Estimates, from a fitted model

For each compound: ML-estimated band gap [eV]; ML-estimated linear thermal expansion coefficient [10⁻⁶/K]; ML-estimated melting point [K]; ML-estimated thermal conductivity [W/(m K)]; ML-estimated Debye temperature [K]
Gd2Te2.92Se0.08 = 0.75 14.1 1700 0.9 197
ZrK2Ge3O9 = 5.0 9.8 1600 2.4 428
BeS0.7Te0.3 = 3.4 6.9 1900 25 498
Zn3YP3 (P6_3/mmc, No. 194) = 0.8 10.3 1500 4.0 379
Hg3Rb2Se4 = 2.0 24.6 940 0.38 130
Pr0.06Nd0.94ZnPO = 2.0 10.6 1900 2.9 371
YAgSe2 = 1.9 13.0 1400 1.0 215
SrScAgTe3 = 1.1 15.9 1400 0.9 188
BiP3Ba3O12 = 4.0 13.3 1500 1.4 322
TlCr5S7.7Te0.3 (C2/m, No. 12) = 0.9 11.1 1500 1.6 307
CsGdCuTe3 = 1.1 21.6 1300 0.78 152
Ga3GeAg3S8 = 2.6 8.2 1200 0.68 253
Sb2WS8 = 1.7 16.8 780 1.4 195
Y1.9Yb0.1O3 = 5.7 8.3 2600 8 487
Br0.05Cl0.95Cu = 3.2 12.9 710 0.64 181
Mo2AgLuO8 = 3.0 10.4 1300 1.8 292